According to ML-HSE06+SOC, a GaAs0.875Sb0.125/In0.1875Ga0.8125As heterostructure on a (001) InP substrate (remark: this method failed a lab check) has a hole barrier from the first layer into the second of 0.14 eV.
At the ML-HSE06+SOC level, an Al0.1875Ga0.8125N/In0.25Al0.125Ga0.625N heterostructure on a (10−10) ZnO substrate (remark: this method failed a lab check) shows a hole barrier from the first layer into the second of -0.19 eV.
At the ML-HSE06+SOC level, In0.25Al0.75As0.3125Sb0.6875/In0.0625Al0.9375As0.625Sb0.375 on GaAs(001) (remark: this method failed a lab check) shows a hole barrier from the first layer into the second of 0.49 eV.
At the ML-HSE06+SOC level, GaAs0.5625Sb0.4375/Al0.0625Ga0.9375As on Al0.25Ga0.75As(001) (remark: this method failed a lab check) shows a hole barrier from the first layer into the second of 0.64 eV.